Q: What does ML-r²SCAN give for CuZn2F6 (P42/mnm)?
A: The electron density of states mass is 18.5 m_e.